According to ML-r2SCAN with HSE06 band edges, the barium self-interstitial (Ba$_{\mathrm{i}}$) in ordered Sr$_{0.2}$Ba$_{0.8}$S (C2/m) (in the growth that favours it most) (remark: further charges may be stable) has a formation energy with Fermi level at valence band top (charge +2) of -1.74 eV.
At the ML-r2SCAN with HSE06 band edges level, a missing ruthenium atom (VRu) in Ta$_2$RuPtSb$_2$ (I$\bar{4}$2d) (in the growth that favours it most) (remark: further charges may be stable) shows a formation energy with Fermi level at valence band top (charge +2) of 1.17 eV.